Surrogate-model predictions for possibly hypothetical materials

Formula & Space group & Method & Remark & Result \\
\hline
amorphous Si80Y14Ta6 oxynitride with 9% N & - & ML-r²SCAN & a learned potential made the glass & formation energy E_f -2.82 eV per atom \\
a-ZrO2–ZnO–GeO2 (45 mol% ZrO2, 36 mol% ZnO, 19 mol% GeO2) & - & ML-r2SCAN+rVV10 & a learned potential made the glass & ΔE_f -2.67 eV per atom \\
RbMnUCl6 & P-31c & ML-r2SCAN+U & - & enthalpy of formation -2.07 eV per atom \\
junction between In0.6875Ga0.3125As and In0.125Ga0.875As0.875Sb0.125 on InP(001) & - & ML-HSE06+SOC & this method failed a lab check & E_v(In0.6875Ga0.3125As) - E_v(In0.125Ga0.875As0.875Sb0.125) -0.16 eV \\
molybdenum titanium tin nitride Mo2TiSnN & R-3 & ML-r²SCAN & - & shear modulus 65 GPa \\
interface between amorphous Nb0.6P0.4O2.5 and ML molybdenum ditelluride & - & ML-r2SCAN with hybrid band edges & a learned potential made the glass; this method failed a lab check & E_c(Nb0.6P0.4O2.5) - E_c(MoTe2) -0.18 eV \\
a-As9Se54S37 (at.%) & - & ML-r2SCAN+D3 & a learned potential made the glass & formation energy E_f 0.08 eV per atom \\
Gd3Si5/c-BN (001) & - & ML-r²SCAN & - & interface energy 3.13 J m-2 \\